Source of all values: a machine-learned model estimating the named method's output, not calculations or measurements. Some random noise has been added.

This section concerns the As_Si substitutional defect at the boundary between SiGe(110) and a film of PtSi (MnP type) (remark: an idealized interface), whose bulk-to-interface segregation energy in ML-r2SCAN is -1.05 eV.
The minimum segregation energy (interface minus semiconductor interior, at the most favourable site) that ML-r2SCAN assigns to the Pt interstitial at the interface between amorphous La2O3 and Si(001) (remark: an idealized interface; a learned potential made the glass) is -0.25 eV.
For the LaGe/Si(001) interface with Zn on the Si sublattice (remark: an idealized interface), the segregation energy per atom (most stable interface position minus a position inside the semiconductor) expected from ML-r2SCAN is -1.6 eV.
Estimated best-site segregation energy (interface minus semiconductor interior) for the S-on-Si substitution at the interface between Ta3Sn and Si(110) (remark: an idealized interface) (ML-r2SCAN): -2.41 eV.
For Sn at a site normally held by Si at the plane of contact between Ca and Si(110) (remark: an idealized interface), the minimum segregation energy (interface minus semiconductor interior, at the most favourable site) expected from ML-r2SCAN is -0.6 eV.
Evaluating the segregation energy (best interface site versus semiconductor bulk, negative values favour pile-up) for an interstitial Mo atom sitting between the YZn film and the Si(110) surface (remark: an idealized interface) with ML-r2SCAN gives -2.6 eV.
With exchange and correlation described by ML-r2SCAN, the segregation energy (final minus initial energy as the dopant leaves the semiconductor interior for the best interface site) for the amorphous Al0.6Nd0.4O1.5/Si(001) interface with P occupying one Si site (remark: an idealized interface; a learned potential made the glass) is -0.52 eV.
For the Zr2Cu/Si(111) heterointerface hosting In on a host lattice site (remark: an idealized interface), the bulk-to-interface transfer energy (dopant energy at the best interface site minus that in the semiconductor) expected from ML-r2SCAN is about -1.18 eV.
Property: segregation energy (energy change on moving the dopant from inside the semiconductor to its most stable interface site); system: an interface between Ru (hcp) and Ge(110) containing the O_i defect (remark: an idealized interface); ML-r2SCAN value: -0.84 eV.
The segregation energy (dopant energy at the best interface site minus that inside the semiconductor) that ML-r2SCAN assigns to one Fe atom in an interstitial position at the interface of Si(111) with an overlayer of Nb3Ge (remark: an idealized interface) is about -2.6 eV.
Based on ML-r2SCAN, the bulk-to-interface transfer energy (dopant energy at the best interface site minus that in the semiconductor) for the Sc interstitial placed at the Ta (bcc)-on-Si(001) interface (remark: an idealized interface) is estimated at -2.3 eV.
The entry for the Mg/Ge(001) heterointerface hosting one Nb atom in an interstitial position (remark: an idealized interface) records the ML-r2SCAN dopant segregation energy (best interface site relative to the semiconductor interior, negative if the interface is preferred) as -2.15 eV.
The ML-r2SCAN prediction for the best-site segregation energy (interface minus semiconductor interior) of the B-on-Ge substitution at an interface site in the Lu5Si3/Ge(001) stack (remark: an idealized interface) is -0.50 eV.
ML-r2SCAN | Se substituting for Si at the buried interface of Cr3Ge-covered SiGe(001) (remark: an idealized interface) | segregation energy | -2.2 eV
The ML-r2SCAN segregation energy (final minus initial energy as the dopant leaves the semiconductor interior for the best interface site) for Ga occupying one Ge site at the Ge(001) face beneath a layer of HfSn (remark: an idealized interface) is about -0.9 eV.
Estimated segregation energy (final minus initial energy as the dopant leaves the semiconductor interior for the best interface site) for the LaOs2/Si(111) interface with an extra Cl atom between lattice sites (remark: an idealized interface) (ML-r2SCAN): -3.1 eV.
